* Al2O3-P2O5-ZrO2 glass (molar ratio 32.5:30.1:37.4): ML-r²SCAN+rVV10 (remark: a learned potential made the glass) Young's modulus 88 GPa
* amorphous Si48Al31Y21 oxynitride with 40% N: ML-r²SCAN+rVV10 (remark: a learned potential made the glass) Young's modulus 145 GPa
* SiO2-BaO-B2O3 glass (molar ratio 76.8:17.9:5.3): ML-r²SCAN+rVV10 (remark: a learned potential made the glass) Young's modulus 51.7 GPa
* amorphous Sc40Zr36Mg24 oxide: ML-r²SCAN+rVV10 (remark: a learned potential made the glass) Young's modulus 137 GPa